monoclinic CaTiN$_2$ (P2$_1$/c, #14) by ML-r2SCAN shifted to the HSE06 gap => refractive index at 589 nm 2.7